crystal	space group	method	reflectance at 650 nm [%]
Sr2ScIrSi2	Ibam	ML-r²SCAN	43
Zr7Al2Te2	Imm2	ML-r²SCAN	52
tetragonal SrCoCuAg5Ge3	I4/mmm	ML-r²SCAN	58
tetragonal SmPd4P2	P4_2/mnm	ML-r²SCAN	56